Machine-learning estimates, not calculations

β-Ga2O3 [C2/m], Ge on Ga's site next to interstitial Ga
functional: ML-predicted HSE06
remark: shallow levels aren't counted
+2/0 level below the conduction band minimum: 0.18 eV

β-Si3N4, one C atom in place of a host Si atom adjacent to Ca substituting for Si
functional: ML-HSE06
remark: shallow levels aren't counted
energy of the +1/0 transition below the conduction band bottom: 5.14 eV

α-quartz SiO2, lithium at a silicon site paired with interstitial hydrogen
functional: ML-estimated HSE06
remark: shallow levels aren't counted
CBM-referenced depth of ε(+2/+1): 7.54 eV

hafnon, HfSiO4, Al on Si's site next to Y on Si's site
functional: surrogate HSE06
remark: shallow levels aren't counted
ε(+2/+1) measured down from the conduction band edge: 7.09 eV

hexagonal La2O3, vacancy of O next to interstitial C
functional: ML-estimated HSE06
remark: shallow levels aren't counted
transition level below conduction band (0/-1): 0.78 eV

wurtzite ZnO, As_Zn-In_Zn complex
functional: ML-predicted HSE06
remark: shallow levels aren't counted
charge transition level (+4/+3) below the conduction band minimum: 1.81 eV

3C-SiC [F-43m], nitrogen in place of one silicon atom paired with sulfur at a carbon site
functional: ML-estimated HSE06
remark: shallow levels aren't counted
transition level below conduction band (+2/+1): 0.93 eV

bixbyite In2O3 [Ia-3], nearest-neighbor pair of a Ta atom occupying an In site and Cu replacing an In atom
functional: estimated HSE06
remark: shallow levels aren't counted
+1/0 thermodynamic level below the CBM: 1.48 eV

bixbyite Y2O3, Te_O substitution beside selenium substituting for oxygen
functional: estimated HSE06
remark: shallow levels aren't counted
E_C − ε(+4/+3): 4.64 eV